{"compound": "Au1 Cl6 Na1", "space_group": "C2/m", "method": "ML-r2SCAN+D4", "formation energy from the elements [eV atom⁻¹]": -0.83}
{"compound": "Co2 Cr5 O12 Sb1", "space_group": "P-1", "method": "ML-r2SCAN+U", "bulk modulus B [GPa]": 187}
{"compound": "Zn4Te3S", "space_group": "R-3m", "method": "ML-r2SCAN+rVV10", "elastic shear modulus [GPa]": 22.5}
{"compound": "hexagonal Zr₃Al₃C₅(0001)/cubic SrO(100)", "method": "ML-r2SCAN+rVV10 with HSE06 band edges", "remark": "this method failed a lab check", "n-type Schottky barrier [eV]": 0.54}